Properties predicted by machine learning for materials that may not exist (not first-principles results)

[ML-r2SCAN] Ca2SiTe4(121) surface (space group Pnma): energy of filled surface states above the top of the valence band = 0.59 eV
[ML-r2SCAN] Pd19Tl5 (space group Pmm2): reflectance at 633 nm = 63.8 %